All results below come from a machine-learned surrogate that estimates what the named method would give; none is a calculation or measurement. Some random noise has been added.

Result for a layer of Ni(111) on a substrate of rock salt-type VN(110) with 1.2e15 O atoms per square centimetre sandwiched between them (remark: not checked against measurements), estimated r2SCAN level, relaxed separation work (lower of the values for leaving the impurity on the film or on the substrate): about 0.6 J/m2.
For the separation energy per unit area (after relaxation, impurity kept on the side that minimizes the energy) of the Os(0001)/delafossite-type PdCoO2(01-12) boundary decorated with 0.58 ML of B (remark: this method has passed no lab check, and failed one on pairs that react), estimated r2SCAN+rVV10 yields about 3.2 J/m2.
Estimated r2SCAN+rVV10 | Sn(100) in contact with Ni2B(101) (CuAl2 structure) across an interface containing Cl at 0.88 monolayer coverage (remark: this method has passed no lab check, and failed one on pairs that react) | relaxed separation work | 0.8 J/m²
The relaxed adhesion energy (work per area to split the interface, minimized over which surface keeps the impurity) for the Pt(111)/rhombohedral oxyfluoride-type YOF(0001) stack with N at 0.85 monolayer coverage between the layers (remark: not checked against measurements), according to estimated r2SCAN, is about 0.06 J/m2.
If estimated r2SCAN+rVV10 is used for Pb(001)/Ta-ended aluminium diboride-type TaB2(0001) with 5.1 atoms/nm² of Mn between film and substrate (remark: this method has passed no lab check, and failed one on pairs that react), the resulting relaxed interfacial work of separation is 3.0 J/m2.
In the case of Ir(111) deposited over O at an areal density of 6.8 nm^-2 on ilmenite-type ZnTiO3(0001) (remark: this method failed a lab check: a work of adhesion's change between two substrates), the relaxed work of separation from estimated r2SCAN+rVV10 is 0.5 J/m².
The estimated r2SCAN+rVV10 prediction for the work of separation (relaxed, with the impurity staying on whichever surface gives the lower energy) of the CuAu(101)/rutile-type SnO2(101) stack with 1/3 ML of H between the layers (remark: this method failed a lab check: a work of adhesion's change between two substrates) is 0.8 J/m2.
For Ag(001) on tetragonal zirconia-type ZrO2(101) with C at a coverage of 0.93 ML between them (remark: this method failed a lab check: a work of adhesion's change between two substrates), estimated r2SCAN+rVV10 gives the relaxed separation work as about 0.7 J/m2.
Result for the Ru(0001)/baryte-type BaSO4(100) stack with 7.8 atoms/nm² of S between the layers (remark: this method failed a lab check: a work of adhesion's change between two substrates), estimated r2SCAN+rVV10 level, work of separation: about 0.58 J/m2.
Property: relaxed work of separation (cost per unit area of detaching the film, with the impurity on the more favourable face); system: zircon-type ZrSiO4(100) covered first with Cl at an areal density of 7.6 nm^-2 and then with Co(0001) (remark: not checked against measurements); estimated r2SCAN value: 0.0 J/m2.
If estimated r2SCAN+rVV10 is used for ZnWO4(010) (wolframite structure) coated with Sn(100), with an amount of O equivalent to 1.10 ML at the boundary (remark: this method failed a lab check: a work of adhesion's change between two substrates), the resulting work of separation (relaxed separated slabs minus the joined interface, per unit area, with the impurity on its preferred side) is 0.1 J/m2.
The table lists the estimated r2SCAN work of separation after relaxation for Ir(111) in contact with spinel-type ZnGa2O4(001) across an interface containing 7.2e14 Ti atoms per square centimetre (remark: not checked against measurements) as 2.77 J/m².
The relaxed separation work (lower of the values for leaving the impurity on the film or on the substrate) obtained with estimated r2SCAN for Ti2N(111) (anti-rutile structure) coated with Mg(0001), with C at a dose of 1.3e15 cm^-2 at the boundary (remark: not checked against measurements) is 2.2 J/m2.
